ML estimates for real and hypothetical materials (not calculations)

With ML-r²SCAN, we obtain for the (111) surface of LiPd2Sn [Fm-3m] a work function of 3.3 eV. Calculations on the (021) surface of LiCuSe2 [Pmmm] with ML-r2SCAN+rVV10 yield a work function of 5.3 eV. Calculations on an ordered RhGa₀.₅In₀.₅(112) slab [I4/mmm] with ML-r²SCAN yield a work function of 4.7 eV. Calculations on the (100) facet of sodium thallium oxide (Na₂Tl₅O₉) [C2/m] with ML-r²SCAN yield a work function of 5.3 eV. With ML-r²SCAN, we obtain for the (112) facet of scandium tin telluride (Sc₂SnTe₅) [I4/mmm] a work function of 5.0 eV. Calculations on an intermetallic Ti₃Cu(321) slab [Pm3̄n] with ML-PBEsol yield a work function of 3.7 eV. Calculations on the (0001) facet of vanadium gallium tin nitride (V₄GaSnN₂) [P6̄m2] with ML-r²SCAN yield a work function of 4.7 eV. With ML-r²SCAN, we obtain for the (100) surface of Sr6Ga5Cu22Rh [I-42m] a work function of 3.3 eV.